Calculated results with some random noise added

α-Al2O3, La_Al–V_Al pair carrying total charge -3; approximate r2SCAN (remark: The lowest form has the vacancy as far from the guest as the definition allows, so they may repel, and be kept together only by the definition); activation energy for migration (in all three dimensions): 2.59 eV
monoclinic HfO2, La on the Hf site paired with a Hf vacancy, q = -5; approximate r2SCAN; hopping barrier for long-range diffusion (along [0 0 1]): 2.8 eV
SiC (P63mc), interstitial cobalt diffusion, 4H, charge +1, unpaired electrons: 2; approximate HSE06; migration barrier (within the (0 0 1) plane): 2.77 eV